# A fitted model's guesses for materials that may not exist (not first-principles results)

Calculations on the MnMo/a-HfO$_2$ interface with ML-r2SCAN meta-GGA (remark: a learned potential made the glass; this method failed a lab check) yield an effective work function of 3.92 eV. With ML-r2SCAN meta-GGA, we obtain for the MgZn/a-Al$_2$O$_3$ interface (remark: a learned potential made the glass; this method failed a lab check) an effective work function of 3.41 eV.